{"compound": "Hg0.1875Mg0.8125S/AlAs0.25P0.75 on Si(001)", "method": "ML-HSE06 + SOC", "remark": "this method failed a lab check", "CBM of AlAs0.25P0.75 relative to Hg0.1875Mg0.8125S [eV]": 0.1}
{"compound": "GaAs/InGaAs (In fraction 0.4375) heterostructure, pseudomorphic on GaAs0.9375Sb0.0625(001)", "method": "ML-HSE06 + SOC", "remark": "this method failed a lab check", "CBM of In0.4375Ga0.5625As relative to GaAs [eV]": -0.3}
{"compound": "In0.1875Ga0.8125As0.25Sb0.75/GaSb on GaSb(001)", "method": "ML-HSE06 + SOC", "remark": "this method failed a lab check", "CBM of GaSb relative to In0.1875Ga0.8125As0.25Sb0.75 [eV]": 0.3}
{"compound": "Al0.75Ga0.25As0.5625Sb0.4375/In0.25Al0.75As0.6875Sb0.3125 heterostructure, pseudomorphic on AlSb(001)", "method": "ML-HSE06 + SOC", "remark": "this method failed a lab check", "CBM of In0.25Al0.75As0.6875Sb0.3125 relative to Al0.75Ga0.25As0.5625Sb0.4375 [eV]": 0.0}
{"compound": "GeSn (Sn fraction 0.03125)/SiGe (Ge fraction 0.90625) heterostructure, pseudomorphic on Si(001)", "method": "ML-HSE06 + SOC", "remark": "this method failed a lab check", "CBM of Si0.09375Ge0.90625 relative to Ge0.96875Sn0.03125 [eV]": 0.0}
{"compound": "MgSeTe (Te fraction 0.125)/In0.625Al0.375As0.75Sb0.25 heterostructure, pseudomorphic on GaSb(001)", "method": "ML-HSE06 + SOC", "remark": "this method failed a lab check", "CBM of In0.625Al0.375As0.75Sb0.25 relative to MgSe0.875Te0.125 [eV]": -0.8}
{"compound": "Ge0.875Sn0.125/Al0.875Ga0.125As0.75P0.25 on AlAs0.125P0.875(001)", "method": "ML-HSE06 + SOC", "remark": "this method failed a lab check", "CBM of Al0.875Ga0.125As0.75P0.25 relative to Ge0.875Sn0.125 [eV]": 0.0}
{"compound": "GaAs0.75P0.25/Al0.625Ga0.375P on Al0.9375Ga0.0625P(110)", "method": "ML-HSE06 + SOC", "remark": "this method failed a lab check", "CBM of Al0.625Ga0.375P relative to GaAs0.75P0.25 [eV]": -0.3}
{"compound": "Al0.25Ga0.75N/In0.1875Al0.8125N on Al0.1875Ga0.8125N(0001)", "method": "ML-HSE06 + SOC", "remark": "this method failed a lab check", "CBM of In0.1875Al0.8125N relative to Al0.25Ga0.75N [eV]": 0.0}
{"compound": "In0.25Al0.5625Ga0.1875Sb/In0.5Al0.5As0.4375Sb0.5625 heterostructure, pseudomorphic on InP(001)", "method": "ML-HSE06 + SOC", "remark": "this method failed a lab check", "CBM of In0.5Al0.5As0.4375Sb0.5625 relative to In0.25Al0.5625Ga0.1875Sb [eV]": -0.1}
{"compound": "Zn0.5625Cd0.4375S0.3125Se0.6875/In0.8125Ga0.1875As on InP(001)", "method": "ML-HSE06 + SOC", "remark": "this method failed a lab check", "CBM of In0.8125Ga0.1875As relative to Zn0.5625Cd0.4375S0.3125Se0.6875 [eV]": -0.5}
{"compound": "ZnCdSe (Zn fraction 0.6875)/Ge heterostructure, pseudomorphic on InP(110)", "method": "ML-HSE06 + SOC", "remark": "this method failed a lab check", "CBM of Ge relative to Zn0.6875Cd0.3125Se [eV]": -0.3}